{"formula": "cubic V₃Sn(100) on monoclinic Zn₂V₂O₇(110)", "xc": "ML-r2SCAN+rVV10 with HSE06 band edges", "remark": "this method failed a lab check", "barrier height ΦBn [eV]": 0.3}